Q: What does ML-r2SCAN meta-GGA give for barium bismuth vanadium oxide (Ba₉BiV₅O₂₄) (space group Cm) (remark: without LO-TO splitting)?
A: The highest zone-center phonon frequency is 895 cm⁻¹.

Q: What does ML-r2SCAN+rVV10 give for Ba3NiUS6 (space group R-3c) (remark: without LO-TO splitting)?
A: The highest zone-center phonon frequency is 322 cm⁻¹.

Q: What does ML-r2SCAN meta-GGA give for AcBiI2O10 (space group P-3m1) (remark: without LO-TO splitting)?
A: The highest zone-center phonon frequency is 817 cm⁻¹.

Task: estimate the ML-r2SCAN+rVV10 result for BaSeS2 (space group P-421m) (remark: without LO-TO splitting).
Answer: highest zone-center phonon frequency 388 cm⁻¹